# ML estimates for known or invented materials

[ML-r2SCAN, quasi-harmonic to first order] Ta₂NC (P6₃/mmc): direction-averaged linear expansion coefficient α_L(300 K) computed with the r2SCAN functional = 5.3 ×10⁻⁶ K⁻¹
[ML-r2SCAN+rVV10] Cs₂Ba₂SrO₄ (Pna2₁): ΔH_f = -2.25 eV atom⁻¹
[ML-r2SCAN+rVV10 with HSE06 band edges] P6/mmm AlB2(10-11) on P-3m1 La2O3(0001) (remark: this method failed a lab check): Schottky barrier Φ_n = 1.66 eV
[ML-r2SCAN+rVV10] BL TaTe₄Br (remark: this method failed a lab check): work of separation W_sep = 0.300 J/m²
[ML-r2SCAN with HSE06's shift] glassy Ge₀.₅₅Se₀.₂₉As₀.₁₆ (remark: a learned potential made the glass; this method failed a lab check): estimated optical gap E_opt from Tauc extrapolation = 0.54 eV
[ML-r2SCAN and r2SCAN+rVV10] Ba₃Se₂S (P3̄m1): ion-clamped dielectric constant = 4.67
[ML-r2SCAN+rVV10] Cu3Au(111) on Pb-ended PbTiO3(100) (tetragonal perovskite structure) (remark: this method failed a lab check): W_sep = 0.78 J/m²
[ML-r2SCAN meta-GGA] amorphous La71Ni24W5 oxide (remark: a learned potential made the glass): static dielectric constant = 23.8
[ML-HSE06 + SOC] In₀.₀₆₂₅Al₀.₉₃₇₅N/Cd₀.₁₂₅Zn₀.₈₇₅O heterojunction, pseudomorphic on Cd₀.₂₅Zn₀.₇₅O(101̄0) (remark: this method failed a lab check): CBO (Cd₀.₁₂₅Zn₀.₈₇₅O relative to In₀.₀₆₂₅Al₀.₉₃₇₅N) = -1.30 eV
[ML-r2SCAN+rVV10 with HSE06 band edges] D019 Ti₃Al(0001)/cubic KCl(100) interface, coincidence cell 2 (remark: this method failed a lab check): Schottky barrier Φ_n = 1.07 eV
[ML-r2SCAN meta-GGA] crystalline Al₃NbC₄/amorphous ZrO₂ interface (remark: a learned potential made the glass; this method failed a lab check): effective work function = 3.66 eV
[ML-r2SCAN+rVV10] 1L h-BN contacted by Pd(111): W_ad (unrelaxed) = 0.54 J/m²
[ML-r2SCAN meta-GGA] Zn2MnWN4 (I-42m): effective mass (holes) = 1.68 m_0
[an ML model of a learned potential] glassy Te₀.₇₃Sb₀.₁₆Si₀.₁₁: density ρ = 5.44 g/cm3
[ML-r2SCAN with HSE06 band edges] ErAu on a CdS(0001) substrate (remark: this method failed a lab check; 4f levels left out): Schottky barrier Φ_n = -0.34 eV
[ML-r2SCAN+rVV10] Pmmn Cu3Al(100) on F-43m ScNiSb(110) (remark: this method failed a lab check): W_sep = 2.41 J/m²